Properties predicted by machine learning (not first-principles results):

Crystal  Space group  System  Method  Remark  Result
CoGeF₆  R3̄  -  ML-r2SCAN+U  -  predicted E_g 4.1 eV
Al₂P₂Se₇F₂  C2  -  ML-r2SCAN  -  ε_∞ 4.9
largely disordered Tl₃Ir gate electrode on amorphous Al₂O₃, interfacial oxygen 7 nm⁻²  -  -  ML-r2SCAN  a learned potential made the glass; this method failed a lab check  effective metal work function 5.0 eV
amorphous Si71Ca21Al8 oxynitride with 42% N  -  -  ML-r2SCAN+rVV10  a learned potential made the glass  Young modulus 123 GPa
Au(111) on top of andalusite-type Al₂SiO₅(101)  -  -  ML-r2SCAN+rVV10  this method failed a lab check  work of interfacial separation per unit area 0.5 J/m2
KTl₂VF₆  P3m1  -  ML-HSE06  -  ε_∞ 2.7
MgSSe (Se fraction 0.625)/Hg₀.₃₇₅Mg₀.₆₂₅S₀.₅₆₂₅Se₀.₄₃₇₅ heterojunction, coherently strained to (110)-oriented InP  -  -  ML-HSE06 + spin-orbit coupling  this method failed a lab check  valence band lineup (MgS₀.₃₇₅Se₀.₆₂₅ measured from Hg₀.₃₇₅Mg₀.₆₂₅S₀.₅₆₂₅Se₀.₄₃₇₅) -0.5 eV
VCl₅  P2/m  -  ML-r2SCAN+rVV10  -  E_form -1.2 eV/atom
GeAs₄Te₆Se  C2  -  ML-HSE06+D3  -  E_form 0.0 eV/atom
amorphous Si49C37H14 at 1.889 g/cm³  -  -  ML-r2SCAN+rVV10  a learned potential made the glass  Young modulus 96 GPa
Tl₂Cu₂MnTe₄  C2/m  copper diffusion via vacancies, path: the easiest  ML-r2SCAN+rVV10 on a learned potential's paths  -  migration barrier 0.6 eV
MnCr₂Se₃S  Cm  temp. 300 K  ML-r2SCAN  -  lattice contribution to thermal conductivity in the isotopically pure limit 4 W/(m·K)
C₁₅H₁₆N₂O₂  P1̄  -  ML-r2SCAN+rVV10  -  modulus of rigidity 6 GPa
Mg8Ni7RuRh8Pt8  F-43m  (110) surface  ML-RPBE  -  E_ad of O using RPBE -0.3 eV
Te₂NiIr  Cmmm  -  ML-r2SCAN  -  plasma energy ħω_p 4.0 eV
V₂In(001) slab  I4/m  -  ML-r2SCAN  -  γ_surf 1.4 J/m2
Gd₂Si₂O₇  P2₁/c  gadolinium hopping between interstitial positions, ion charge: 3, path: the easiest  ML-HSE06 on a learned potential's paths  -  migration barrier 1.6 eV
K₃Li₃Zn₂CdTe₆  C2/m  -  ML-r2SCAN+rVV10  -  predicted E_g 2.1 eV
PdTe₂/ML PtS₂  -  -  ML-r2SCAN+rVV10  -  unrelaxed interfacial cleavage energy 0.3 J/m2
CrB-type TaB(010)/orthorhombic Sr₃Sn₂O₇(100) interface  -  -  ML-r2SCAN+rVV10 with HSE06 band edges  this method failed a lab check  electron barrier height -0.2 eV
Mg₃Ga₈  C2/m  neutral missing gallium atom, at the Ga-rich extreme  ML-r2SCAN  -  defect formation enthalpy ΔH_f 0.0 eV
crystalline PdC on amorphous SiO2  -  -  ML-r2SCAN  a learned potential made the glass  work of separation with slabs frozen at the interface geometry 0.6 J/m2
amorphous Ta41Ga38La21 oxynitride with 40% N  -  -  ML-r2SCAN  a learned potential made the glass  predicted bandgap with tail states 2.7 eV
amorphous Ge14Se86  -  -  ML-HSE06  a learned potential made the glass  predicted band gap excluding tail states 2.3 eV